Machine-learning estimates for materials that may not exist (not calculations):

With ML-DFT-r2SCAN, we obtain for Zn2CsAlS4 (P4/mbm) (remark: without LO-TO splitting) an ω_max(Γ) of 483 cm⁻¹.
Calculations on LiGaS2 (Pna21) with ML-DFT-HSE06 (remark: without LO-TO splitting) yield an ω_max(Γ) of 415 cm⁻¹.
Calculations on Cs2CaCl3F (Immm) with ML-r2SCAN+rVV10 (remark: without LO-TO splitting) yield an ω_max(Γ) of 339 cm⁻¹.
With ML-HSEsol, we obtain for BeSr2Ba2O5 (P-1, triclinic) (remark: without LO-TO splitting) an ω_max(Γ) of 808 cm⁻¹.